Estimated by a model fitted to DFT

Compound	Case	Theory	Remark	Result
monoclinic hafnium oxide	Si replacing Hf paired with the vanadium interstitial	estimated HSE06	shallow levels aren't counted	(1-/2-) thermodynamic transition level above the valence band edge 5.1 eV
4H-silicon carbide	B replacing C paired with the Ni interstitial (B_C–Ni_i)	ML-HSE06	shallow levels aren't counted	(1+/0) thermodynamic transition level above the valence band edge 0.95 eV